Estimates for ideal, clean interfaces

ML-estimated r²SCAN+rVV10 run on hexagonal TaGe2 (10-10)/orthorhombic CrB (021) stack finished: work of separation = 4.13 J/m²
ML-estimated r²SCAN+rVV10 run on orthorhombic PtSi (011)/tetragonal AgGaS2 (103) stack (remark: this method failed a lab check: work of separation) finished: work of separation = 1.42 J/m²